Surrogate-model predictions

Crystal, Space group, Case, Functional, Remark, Result
zinc-blende InP, F-43m, Cd on In's site next to Si on P's site, ML-predicted HSE06, shallow levels aren't counted, double acceptor level (-/2-) above Ev 0.51 eV
monoclinic InGaZnO4, "P2/m, no. 10", "complex of nitrogen replacing oxygen and silicon replacing indium, ordered alloy", ML-estimated HSE06, -, association energy (positive if bound) for neutral defects 1.47 eV
ZrO2, P42/nmc, "Sc migration by the vacancy mechanism, tetragonal, on Zr's site, paired with a vacancy of Zr, charge -5", estimated r²SCAN, -, migration barrier 2.82 eV
zinc-blende CdTe, "F-43m, no. 216", complex of scandium replacing cadmium and a tellurium vacancy, ML-HSE06, -, association energy (positive if bound) for (Sc_Cd-V_Te)³⁺ from Sc_Cd⁺ + V_Te²⁺ -0.65 eV
molybdenite (MoS2), "P6_3/mmc, no. 194", complex of a cobalt interstitial and an oxygen interstitial, ML-estimated HSE06, -, association energy (positive if bound) for (Co_i-O_i)⁰ from Co_i⁰ + O_i⁰ 0.15 eV
bixbyite Y2O3, "Ia-3, no. 206", "boron hopping between interstitial positions, 3+ charge state", ML-r²SCAN, -, migration barrier 1.89 eV
theta-Al2O3, -, complex of scandium replacing aluminum and a nitrogen interstitial, ML-estimated HSE06, shallow levels aren't counted, acceptor level (0/-) above Ev 2.9 eV
hcp Ti, "P6_3/mmc, no. 194", diffusion of titanium-site boron via titanium vacancies, ML-estimated r²SCAN, -, migration barrier 1.11 eV
beta-Ga2O3, C2/m, Al on Ga's site next to Sc on Ga's site, ML-estimated HSE06, -, association energy (positive if bound) for (Al_Ga-Sc_Ga)⁰ from Al_Ga⁰ + Sc_Ga⁰ 0.02 eV
diamond cubic Si, -, complex of a substitutional potassium impurity and a substitutional titanium impurity, ML-estimated HSE06, -, association energy (positive if bound) for neutral defects 0.9 eV
polar orthorhombic HfO2, "Pca2_1, no. 29", "bromine hopping between interstitial positions, 3+ charge state", ML-predicted r²SCAN, -, migration barrier 1.7 eV
diamond (C), -, complex of a substitutional phosphorus impurity and a sodium interstitial, ML-estimated HSE06, -, association energy (positive if bound) for (P_C-Na_i)⁰ from P_C⁰ + Na_i⁺ + e⁻ 1.39 eV
4H-SiC, "P6_3mc, no. 186", complex of silver replacing carbon and phosphorus replacing silicon, estimated HSE06, -, association energy (positive if bound) for neutral defects 3.33 eV
diamond-cubic Ge, -, complex of a lithium interstitial and a lithium interstitial, ML-HSE06, -, association energy (positive if bound) for (Li_i-Li_i)⁰ from Li_i⁺ + Li_i⁺ + 2 e⁻ 0 eV
anatase TiO2, "I4_1/amd, no. 141", complex of indium replacing titanium and a titanium vacancy, ML-HSE06, shallow levels aren't counted, acceptor level (0/-) above Ev 1.07 eV
hexagonal La2O3, P-3m1, Ba on La's site next to Zn on La's site, surrogate HSE06, shallow levels aren't counted, acceptor level (0/-) above Ev 1.07 eV
wurtzite AlN, P63mc, Ca on Al's site next to Mn on Al's site, ML-predicted HSE06, shallow levels aren't counted, double acceptor level (-/2-) above Ev 3.11 eV
h-BN, "P6_3/mmc, no. 194", complex of barium replacing boron and a boron vacancy, ML-estimated HSE06, -, association energy (positive if bound) for (Ba_B-V_B)²⁻ from Ba_B⁻ + V_B⁻ 2.54 eV
monoclinic ordered Hf0.5Zr0.5O2, "Pc, no. 7", "complex of calcium replacing zirconium and a hydrogen interstitial, ordered alloy", ML-HSE06, shallow levels aren't counted, transition level (+/-) below Ec 4.56 eV
wurtzite GaN, -, complex of germanium replacing gallium and an oxygen interstitial, ML-predicted HSE06, -, association energy (positive if bound) for (Ge_Ga-O_i)⁻ from Ge_Ga⁺ + O_i²⁻ 0.89 eV
tetragonal GeO2, -, complex of cadmium replacing germanium and a germanium vacancy, estimated HSE06, -, association energy (positive if bound) for neutral defects 1.96 eV
quartz (SiO2), "P3_221, no. 154", complex of bromine replacing oxygen and carbon replacing oxygen, ML-estimated HSE06, -, association energy (positive if bound) for (Br_O-C_O)⁰ from Br_O⁺ + C_O⁻ 2.69 eV
rhombohedral LaAlO3, "R-3c, no. 167", complex of fluorine replacing oxygen and antisite lanthanum on the oxygen sublattice, ML-HSE06, -, association energy (positive if bound) for (F_O-La_O)⁰ from F_O⁺ + La_O⁰ + e⁻ 0.73 eV
B4 ZnO, -, complex of rhenium replacing zinc and a lithium interstitial, ML-estimated HSE06, -, association energy (positive if bound) for neutral defects -0.44 eV